Estimates, from a fitted model

ML-estimated lattice parameter a [Å]
SrCo4Sb12 (#204) | 9.52
Zr6RuAs2 (P-62m) | 7.36
HfRh0.9Ni0.1Sb (#216) | 6.64
Ba2HgN2 (I4/mmm) | 4.132
Rb2Nb6CrBr15O3 (#163) | 9.47
La4SmSbS9 (#92) | 8.92
V8Ni (I4/mmm) | 5.740
Lu2BiN (P4/nmm) | 4.084
RbBiO3 (#148) | 5.688
TiTm3Sb5 (P63/mcm) | 8.54
CsEu(RuAs)4 (#123) | 4.199
Tl2TcGe3O9 (#165) | 8.32
CaBe (#221) | 4.010
GdB4Rh4 (#142) | 7.14
CaGeSb11Rh4 (#204) | 9.15
antiperovskite Co3CuN | 3.700
K3Na3Ta8P5O35 (#155) | 8.80
GdCu3(OH)6Br3 (#164) | 6.96
Na2Sm2Si3O10 (I4/mmm) | 7.14
CaB2Co2 (#139) | 3.832
Dy2CdGe2 (#127) | 7.53
Gd4MnAl6Si6 (#229) | 7.23
Pr3I29Si4B10 (#129) | 11.76
FeGeMn (#194) | 4.253